Q: What does ML-r2SCAN+rVV10 give for ErZr$_2$Bi$_2$ClO$_8$ (P4$_1$2$_1$2)?
A: The ΔE$_f$ is -2.85 eV/atom.

Task: estimate the ML-r2SCAN meta-GGA result for ScTi$_2$Pd$_9$ (P4/mmm).
Answer: ΔE$_f$ -0.75 eV/atom

Task: estimate the ML-r2SCAN meta-GGA result for Fr$_3$K$_2$AgSb$_2$ (R$\bar{3}$m).
Answer: ΔE$_f$ -0.52 eV/atom

Q: What does ML-r2SCAN meta-GGA give for Rh$_3$B$_4$ (P4$_1$2$_1$2)?
A: The ΔE$_f$ is -0.20 eV/atom.